Approximate values: calculated results with some random noise added.

Approximate dielectric-dependent hybrid with spin–orbit coupling | the BiInO3–KTaO3 heterointerface, coherently strained to (001)-oriented LaScO3 (remark: this method failed a lab check: barrier for electrons) | conduction band offset ΔEc (positive if lower in the first layer) | -0.52 eV
Approximate HSE06 with spin–orbit coupling puts the conduction band offset ΔEc (positive if lower in the first layer) for the InAlP (In fraction 0.5)–AlGaAs (Al fraction 0.5625) heterointerface, coherently strained to (001)-oriented GaAs at about 0.25 eV.
Density functional theory with approximate HSE06 with spin–orbit coupling puts the conduction band offset ΔEc (positive if lower in the first layer) for the InAlAs (In fraction 0.375)–InAlAs (In fraction 0.5) heterointerface, coherently strained to (001)-oriented InP at about -0.05 eV.
According to approximate HSE06 with spin–orbit coupling, the conduction band offset ΔEc (positive if lower in the first layer) for the InGaAs (In fraction 0.625)–In0.5625Al0.4375As0.625P0.375 heterointerface, coherently strained to (001)-oriented InP equals about 0.6 eV.
Turning to the GaAs–In0.1875Al0.625Ga0.1875P heterointerface, coherently strained to (110)-oriented GaAs, the approximate HSE06 with spin–orbit coupling conduction band offset ΔEc (positive if lower in the first layer) amounts to about -0.21 eV.
What does approximate HSE06 with spin–orbit coupling give for the conduction band offset ΔEc (positive if lower in the first layer) of the In0.625Ga0.375As0.375P0.625–GaAs heterointerface, coherently strained to (001)-oriented GaAs? about 0.5 eV.
The conduction band offset ΔEc (positive if lower in the first layer) that approximate HSE06 with spin–orbit coupling assigns to GaAs0.5625P0.4375/Al0.8125Ga0.1875P on GaP(001) is about -0.43 eV.
Approximate HSE06 with spin–orbit coupling puts the conduction band offset ΔEc (positive if lower in the first layer) for GaP/Al0.75Ga0.25P on GaP(001) at -0.40 eV.
The approximate HSE06 with spin–orbit coupling conduction band offset ΔEc (positive if lower in the first layer) for the SiGe (Ge fraction 0.84375)–SiGe (Ge fraction 0.21875) heterointerface, coherently strained to (001)-oriented Si is -0.30 eV.
This section concerns In0.125Al0.25Ga0.625Sb/In0.4375Al0.4375Ga0.125As0.375Sb0.625 on InAs(110), whose conduction band offset ΔEc (positive if lower in the first layer) in approximate HSE06 with spin–orbit coupling is -0.7 eV.
The approximate HSE06 with spin–orbit coupling data give the conduction band offset ΔEc (positive if lower in the first layer) for the Al0.1875Ga0.8125As0.5625Sb0.4375–In0.6875Al0.3125As0.625P0.375 heterointerface, coherently strained to (110)-oriented In0.5Al0.5As as about -0.26 eV.
The entry for the AlGaP (Al fraction 0.0625)–AlP heterointerface, coherently strained to (001)-oriented AlP records the approximate HSE06 with spin–orbit coupling conduction band offset ΔEc (positive if lower in the first layer) as -0.40 eV.
The approximate HSE06 with spin–orbit coupling number for the conduction band offset ΔEc (positive if lower in the first layer) of the Al0.9375Ga0.0625P0.4375Sb0.5625–Cd0.5Mg0.5S0.9375Te0.0625 heterointerface, coherently strained to (110)-oriented InP (remark: this method failed a lab check: barrier for electrons) is about -0.19 eV.
Result for the GaAsSb (Sb fraction 0.375)–In0.5625Al0.125Ga0.3125As0.875Sb0.125 heterointerface, coherently strained to (001)-oriented GaAs0.625Sb0.375, approximate HSE06 with spin–orbit coupling level, conduction band offset ΔEc (positive if lower in the first layer): -0.08 eV.
The value we adopt for the approximate HSE06 with spin–orbit coupling conduction band offset ΔEc (positive if lower in the first layer) of the AlSb–InAs heterointerface, coherently strained to (110)-oriented GaSb is -1.38 eV.
Density functional theory with approximate HSE06 with spin–orbit coupling puts the conduction band offset ΔEc (positive if lower in the first layer) for the InGaSb (In fraction 0.5625)–In0.8125Al0.1875As0.3125Sb0.6875 heterointerface, coherently strained to (110)-oriented InAs0.625Sb0.375 at about -0.07 eV.
